# Learned estimates of DFT results

tetragonal O2Sn (P42/mnm), O vacancy hopping, path: the easiest
functional: ML-r²SCAN on a learned potential's paths
migration energy: 1.40 eV

tetragonal La5Pt4Sc (P4/mmm), La_{i} diffusion, path: the easiest
functional: ML-r²SCAN on a learned potential's paths
migration energy: 0.34 eV

Ru3IrO8 (Immm), O migration by the vacancy mechanism, path: the easiest
functional: ML-r²SCAN on a learned potential's paths
migration energy: 2.23 eV

orthorhombic CScZr2 (Immm), C_{i} diffusion, path: the easiest
functional: ML-r²SCAN on a learned potential's paths
migration energy: 1.43 eV